Estimates, from a fitted model

Each compound, then its ML-estimated hardness [gigapascals]
Ta₀.₁Nb₀.₉C: 18.6
Hf₆Ga₂Be₃O₁₈: 13.3
O₄Sn₃Te: 3.97
AlMn2O2: 9.3
InCl₃: 0.68
Ni₄La: 4.52
PtK₂H₆O₆: 1.86
Zr₀.₃₂Ta₀.₆₈B₂: 24.4
Pb₉NdY₁₅: 2.50
IF₃ (Cmc2₁): 1.65
Mg₂₁P₂₅: 4.26
CuDyBaS₃: 2.84
Ti2Al0.72Ga0.28C: 5.4
ZrGa₀.₈₁₉H₀.₀₉₁: 7.5
Er₁.₁Mo₂.₉: 4.57
MoTiTaNbZrC₅: 27.2
Nb₀.₇₆Pt₁.₂₄: 4.97
VLuGe₄ (Pbam): 5.3
Ba₀.₄₉La₀.₅₁B₆: 27.5
Zn0.95Pt0.05: 2.77
Bi₂MnO₄: 2.86
Nb₂₈Al₃: 4.62
Sc₂HoBr₉: 0.94
Fe₀.₅Mg₀.₅Te₀.₉₂: 1.57